Estimates, from a fitted model

compound | ML-estimated energy gap [electron volts]
CdAg2SiS4 (Pmn21) = 2.7
Sn4P4Ru = 0.8
In8S0.7Te14.3 = 1.0
Hg7.5As3.3P0.7Br6 = 1.8
O4SeZn5 = 2.5
Ba2VInO6 = 2.6
Mg0.92Zn0.08S = 4.9
Hg3SrTe4 = 0.74
Hg3In2Na4S12Si2 = 2.8
Cd3HgKSbSe6 = 1.7
TiSm6Re2W2O24 = 2.7
LiSe2Y = 2.9
TlIn0.9Sn0.1O2 = 2.8
H66Ho3I17N6O3Se24 = 2.1
LaHoS3 = 2.2
KCrW2O8 = 2.5
Ga5Bi2PO13 = 3.5
Ag5Sr2Te6Y = 1.1
Ag3AlS3 = 2.1
InSb0.96As0.04 = 0.17
S3V = 0.9
BeLaLiTe3 = 1.6
CrO (Fm-3m) = 2.1
Ga1.95Ag0.12Se2.88 = 2.1